Surrogate-model predictions

{"formula": "monoclinic zirconium oxide ZrO2", "sg": "No. 14", "case": "interstitial Co (Co_i) diffusion, monoclinic, q = +1", "xc": "surrogate r²SCAN", "migration barrier [eV]": 2.65}
{"formula": "baddeleyite-type HfO2", "case": "Nb–Ni defect pair (Nb_Hf–Ni_i)", "xc": "ML-predicted HSE06", "Eb (> 0 is attractive) for Nb_Hf′ + Ni_i′′ ⇌ (Nb_Hf–Ni_i)′′′ [eV]": 0.21}
{"formula": "zinc-blende SiGe", "case": "F–Cu defect pair (F_Si–Cu_i), alloy with ordered site occupancy", "xc": "ML-HSE06", "remark": "shallow levels aren't counted", "(0/-1) CTL above the VBM [eV]": 0.98}
{"formula": "h-BN", "case": "Br–N defect pair (Br_N–N_B)", "xc": "surrogate HSE06", "remark": "shallow levels aren't counted", "(+2/+1) CTL below the CBM [eV]": 3.91}
{"formula": "indium phosphide InP", "case": "Cd–Cu defect pair (Cd_In–Cu_In)", "xc": "ML-HSE06", "Eb (> 0 is attractive) for Cd_In′ + Cu_In′′ ⇌ (Cd_In–Cu_In)′′′ [eV]": -0.57}
{"formula": "rutile GeO2", "sg": "No. 136", "case": "W–N defect pair (W_Ge–N_i)", "xc": "surrogate HSE06", "Eb (> 0 is attractive) for neutral defects [eV]": 2.08}
{"formula": "cubic diamond (C)", "case": "F–Zn defect pair (F_C–Zn_C)", "xc": "estimated HSE06", "remark": "shallow levels aren't counted", "(+1/0) CTL above the VBM [eV]": 1.45}
{"formula": "cubic nickel silicide NiSi2", "sg": "No. 225", "case": "vacancy-mediated Al diffusion on the Si sublattice, fluorite-type", "xc": "estimated r²SCAN", "migration barrier [eV]": 1.73}
{"formula": "gallium nitride GaN", "case": "interstitial Ge (Ge_i) diffusion, q = 0", "xc": "estimated r²SCAN", "migration barrier [eV]": 1.2}
{"formula": "2H-MoS2", "sg": "No. 194", "case": "Ga–vacancy defect pair (Ga_S–V_S)", "xc": "ML-HSE06", "remark": "shallow levels aren't counted", "(-1/-2) CTL above the VBM [eV]": 1.23}
{"formula": "rhombohedral YOF", "sg": "No. 166", "case": "interstitial Br (Br_i) diffusion, rhombohedral, q = -1", "xc": "ML-predicted r²SCAN", "migration barrier [eV]": 1.19}
{"formula": "aluminum nitride AlN", "case": "Nb–Si defect pair (Nb_Al–Si_Al)", "xc": "estimated HSE06", "remark": "shallow levels aren't counted", "(+3/+2) CTL above the VBM [eV]": 2.41}